Properties predicted by machine learning for known or invented materials:

Calculations on amorphous Sn₂₇.₃Nb₅.₂O₆₇.₅ with ML-r²SCAN (remark: a learned potential made the glass) yield a static dielectric constant ε0 of 15.6.
Calculations on amorphous Ga76In16La8 oxide with ML-r²SCAN (remark: a learned potential made the glass) yield a static dielectric constant ε0 of 13.1.
Calculations on amorphous Al₂₃.₉Ta₁₀.₅Sr₁.₈O₆₃.₈ with ML-r²SCAN (remark: a learned potential made the glass) yield a static dielectric constant ε0 of 11.4.
With ML-r²SCAN, we obtain for amorphous Sr64H20N16 at 2.014 g/cm³ (remark: a learned potential made the glass) a static dielectric constant ε0 of 13.7.
With ML-r²SCAN, we obtain for amorphous In₂₀.₄Zn₁₇.₄Sn₄.₇O₅₇.₄ (remark: a learned potential made the glass) a static dielectric constant ε0 of 15.1.
Calculations on amorphous AlCH (atomic ratio Al:C:H = 30:39:31, mass density 2.037 g cm⁻³) with ML-r²SCAN (remark: a learned potential made the glass) yield a static dielectric constant ε0 of 8.5.
Calculations on amorphous BTeH (atomic ratio B:Te:H = 80:13:7, mass density 1.892 g cm⁻³) with ML-r²SCAN (remark: a learned potential made the glass) yield a static dielectric constant ε0 of 13.2.
Calculations on amorphous Sc29Se26Co25Si20 oxide with ML-r²SCAN (remark: a learned potential made the glass) yield a static dielectric constant ε0 of 10.3.